Estimated by a model fitted to DFT

[ML-HSE06] alpha-SnO (P4/nmm), cadmium at a tin site next to tellurium on the oxygen site: binding energy (positive if they attract) (Fermi level at mid-gap) = 0.25 eV
[ML-estimated HSE06] diamond cubic Si (Fd-3m), O_i defect as a nearest neighbour of Sc substituting for Si: neutral-state association energy = 0.7 eV
[estimated HSE06] bixbyite Y2O3, Zr atom occupying an Y site paired with a Co atom at an interstitial site: binding energy (positive if they attract) (Zr_Y(0) + Co_i(0) → Zr_Y–Co_i(0)) = 0.57 eV
[estimated HSE06] zinc-blende GaP, nearest-neighbor pair of substitutional Sr on the Ga sublattice and substitutional F on the P sublattice: binding energy (Fermi level at the conduction band's bottom) = 1.07 eV